Rough figures, taken from calculations and perturbed at random

monoclinic HfO2 (space group P21/c), nearest-neighbor pair of a W atom occupying a Hf site and Ba at a Hf site / approximate HSE06 (remark: the host may rearrange around Ba_Hf(0)) / binding energy with pair and constituents neutral: 4.5 eV
α-Al2O3, complex of Mg at a site normally held by Al and C substituting for O at nearest-neighbour separation / approximate HSE06 / binding energy (positive if they attract) (C_O(+1) + Mg_Al(-1) → C_O–Mg_Al(0)): 0.62 eV
diamond cubic Si (space group Fd-3m), nearest-neighbour configuration of a single B atom replacing Si and the Mn interstitial / approximate HSE06 / binding energy of the complex formed via B_Si(-1) + Mn_i(+1) → B_Si–Mn_i(0): 0.69 eV
wurtzite GaN, complex of a Mg_Ga substitution and manganese in place of one gallium atom / approximate HSE06 / fixed-charge binding energy (q = -2): -0.57 eV
β-Si3N4, single Ti atom replacing Si and an interstitial H atom on neighbouring sites / approximate HSE06 / energy lowering upon pairing, Ti_Si(0) + H_i(-1) → Ti_Si–H_i(-1): 1.29 eV
4H-SiC, nearest-neighbour pair of one P atom in place of a host Si atom and P at a site normally held by Si / approximate HSE06 / neutral binding energy: -0.02 eV